Approximate values from a learned model for materials that may not exist:

Sb<sub>5</sub>H<sub>11</sub>Cl<sub>2</sub>N<sub>3</sub> (No. 4); ML-r2SCAN+rVV10; conduction-band effective mass 0.90 m0
Cs<sub>2</sub>KCaBr<sub>5</sub> (No. 36); ML-r2SCAN+rVV10; conduction-band effective mass 0.43 m0